Rough figures, taken from calculations and perturbed at random.

Next is the Si-on-Al or Si-on-Ga substitutional defect at the interface of AlAs on (001) GaAs (1.56×10¹⁴ atoms/cm²), where approximate r²SCAN puts the segregation energy (from the interior of AlAs) at about -0.1 eV.
In the approximate HSE description of F on O's site next to Si on Ga's site in InGaZnO4 (P2/m, an ordered alloy), the binding energy (positive if they attract) (between neutral defects) is -0.3 eV.
Checked the approximate r²SCAN activation energy of diffusion for vacancy-mediated indium diffusion on the silver sublattice in fcc silver (No. 225) and got about 1.61 eV.
The approximate HSE06 (VASP, unrelaxed) value of the segregation energy from the bulk for S for Si in plane 4 (site 3, with 2 Ge and 2 Si as neighbours) at a contact of amorphous Ti0.50(Si,Ge)0.50 on Si0.5Ge0.5, wide sample 3 is about -0.73 eV.
The table lists the approximate r²SCAN free energy of segregation to grain boundaries for F solute in hcp Co at 550 K as -0.6 eV.
Entry for an interfacial Cd impurity occupying the Al, Ga or In site in the In0.5Al0.5P-on-In0.5Ga0.5P(001) heterostructure (0.78×10¹⁴ atoms/cm²): approximate r²SCAN segregation energy (from the interior of In0.5Ga0.5P) = about 0.0 eV.
The short answer is that the approximate r2SCAN+rVV10 with HSE06 band edges electron barrier from the lower sheet into the upper for a bilayer with MoSeTe on top of PdSe2 is 1.0 eV.
Estimated segregation energy (from the interior of Si) for Te in place of Ge or Si at the interface of Si0.75Ge0.25 on Si(110) (0.6×10¹⁴ per cm²) (remark: the alloy is an ordered stand-in) (approximate r²SCAN): about -0.12 eV.
The approximate HSE functional places the transition level below conduction band (+1/0) for the zinc-tungsten pair (Zn_Ga–W_In) in InGaZnO4 (IGZO) (No. 10, ordered alloy phase) at about -0.2 eV.
At the approximate HSE level, the binding energy (positive if they attract) (between neutral defects) for the hydrogen-vacancy pair (H_i–Vac_Si) in zinc-blende silicon carbide (remark: v_Si–H_i can rearrange into a lower defect; v_Si can rearrange into a lower defect) is 4.9 eV.
Applied to a bilayer with PtTeSe on top of MoSTe (remark: unreliable, as it has next to no gap; this method failed a lab check: barrier for holes), approximate r2SCAN+rVV10 with HSE06 band edges gives the hole barrier from the lower sheet into the upper as 0.81 eV.
